Neural-network predictions for materials that may not exist (not simulated directly):

We ran ML-r²SCAN+rVV10 on Na2CdS2 (Ibam) and found that its vibrational free energy (50 K) is 28.5 meV/atom.
We ran ML-r²SCAN+U on BaMnNiO6 (C2) and found that its vibrational free energy (50 K) is 70.2 meV/atom.
When GaHo2O12Si4 (P-1) is calculated with ML-DFT-r2SCAN, the vibrational free energy (50 K) is 87.4 meV/atom.
We ran ML-DFT-r2SCAN on Cu2MnO6S2Sr4Zn (P-1) and found that its vibrational free energy (50 K) is 44.5 meV/atom.
When AcO8ScZr2 (C2/m) is calculated with ML-r²SCAN+U, the vibrational free energy (50 K) is 61.9 meV/atom.
We ran ML-DFT-r2SCAN on Ba2O4Zr (Pbam) and found that its vibrational free energy (50 K) is 47.1 meV/atom.
We ran ML-r²SCAN+U on Ca2InMoO6 (P1) and found that its vibrational free energy (50 K) is 61.5 meV/atom.
We ran ML-DFT-r2SCAN on O14P2Pb3TeZn3 (R-3) and found that its vibrational free energy (50 K) is 69.9 meV/atom.
We ran ML-DFT-r2SCAN on potassium arsenite (C2/c) and found that its vibrational free energy (50 K) is 52.5 meV/atom.
We ran ML-DFT-r2SCAN on CuLiO3 (Pbcm) and found that its vibrational free energy (50 K) is 73.7 meV/atom.
We ran ML-DFT-r2SCAN on Ga2MoO4Zn (P-6m2) and found that its vibrational free energy (50 K) is 58.1 meV/atom.
We ran ML-DFT-r2SCAN on RbNa2BN2 (I4/mmm) and found that its vibrational free energy (50 K) is 65.9 meV/atom.
When CPd4Ti5 (R-3m) is calculated with ML-DFT-r2SCAN, the vibrational free energy (50 K) is 37.2 meV/atom.
When AsSc4Te3 (Cmmm) is calculated with ML-DFT-r2SCAN, the vibrational free energy (50 K) is 27.1 meV/atom.
When Cd2OP2Sr2 (I4/mmm) is calculated with ML-DFT-r2SCAN, the vibrational free energy (50 K) is 30.7 meV/atom.
We ran ML-DFT-r2SCAN on CdCH2 (R-3m) and found that its vibrational free energy (50 K) is 171.7 meV/atom.
We ran ML-r²SCAN+U on Mg2CoV2O8 (Cmce) and found that its vibrational free energy (50 K) is 76.1 meV/atom.
When Cd4O2SeS (I-42m) is calculated with ML-r²SCAN+rVV10, the vibrational free energy (50 K) is 36.1 meV/atom.
We ran ML-r²SCAN+rVV10 on Al2InSb3 (Cc) and found that its vibrational free energy (50 K) is 31.1 meV/atom.
When MgBeS2 (P3m1) is calculated with ML-DFT-r2SCAN, the vibrational free energy (50 K) is 57.8 meV/atom.
When cesium hexafluoroplatinate(IV) (Fm-3m) is calculated with ML-DFT-r2SCAN, the vibrational free energy (50 K) is 43.0 meV/atom.
When Hf3Mg10O21PdTe (C2) is calculated with ML-r²SCAN+U, the vibrational free energy (50 K) is 70.8 meV/atom.
We ran ML-r²SCAN+rVV10 on CuNbSe2 (Pnnm) and found that its vibrational free energy (50 K) is 31.7 meV/atom.
When Dy4FNa5O16Si4 (I-4) is calculated with ML-DFT-r2SCAN, the vibrational free energy (50 K) is 72.3 meV/atom.